# Properties predicted by machine learning for materials that may not exist (not simulated directly)

[ML-r2SCAN] Mn2ZrGe (Fm-3m, cubic): rms Fermi velocity = 3.86 ×10⁵ m/s